Machine-learning estimates, not calculations

* FeCo(110)/Ta2Si(211) interface: estimated r2SCAN+rVV10 work of separation 4.46 J/m²
* LaCuO3(01-12)/VIr3(100) interface: estimated r2SCAN+rVV10 work of separation 5.75 J/m²